Crystal  Symmetry  Case  Functional  Remark  Result
TaAs  P$\bar{6}$2m  (10$\bar{1}$1) surface  ML-RPBE  -  E$_{ads}$(N) from RPBE -1.00 eV
VHS$_{2}$  R3m  -  ML-r²SCAN+rVV10  -  effective hole mass 1.34 m0
Mg$_{16}$RhHf$_{12}$  Cm  -  ML-DFT (r2SCAN)  -  heat of formation -0.02 eV/atom
In$_{0.5}$Ga$_{0.5}$As$_{0.9375}$Sb$_{0.0625}$/ZnTe heterojunction grown on GaSb(001)  -  -  ML-HSE06 + spin-orbit coupling  this method failed a lab check  band offset VBM(In$_{0.5}$Ga$_{0.5}$As$_{0.9375}$Sb$_{0.0625}$) − VBM(ZnTe) 0.30 eV
CsKSb$_{2}$Se$_{4}$  P2$_{1}$/c  antisite Se on the Sb sublattice  ML-r²SCAN with HSE06 band edges  further charges may be stable  (0/−) defect level above the top of the valence band 0.83 eV
Hf$_{5}$Si$_{3}$/diamond(100) interface  -  -  ML-DFT (r2SCAN)  -  interface energy 3.62 J/m2
In$_{2}$Ga$_{3}$P$_{3}$S$_{3}$  Pmm2  at 300 K  ML-DFT (r2SCAN)  -  isotopically pure lattice thermal conductivity 7.6 W/m-K
brownmillerite Sr$_{2}$Co$_{2}$O$_{5}$  Ima2  (110) surface  ML-DFT (r2SCAN)  -  surface energy γ 0.93 J/m2
AlP/AlAs0.5625P0.4375 on GaAs(001)  -  -  ML-HSE06 + spin-orbit coupling  this method failed a lab check  band offset VBM(AlP) − VBM(AlAs$_{0.5625}$P$_{0.4375}$) -0.20 eV
amorphous SiO2/HfO2 with an oxide layer of 75% Al and 25% Ba  -  -  ML-DFT (r2SCAN)  a learned potential made the glass; this method failed a lab check; the HfO2 is largely crystalline  threshold-voltage change (ΔV$_{TH}$) -0.402 V
PbTaSbO6  P312  at 300 K  ML-DFT (r2SCAN)  -  isotopically pure lattice thermal conductivity 2.48 W/m-K
Li$_{4}$WO$_{5}$  P$\bar{1}$  Mg at the Li position, in the growth that favours it most  ML-r²SCAN with HSE06 band edges  further charges may be stable  formation energy for E$_{F}$ in the middle of the band gap -1.15 eV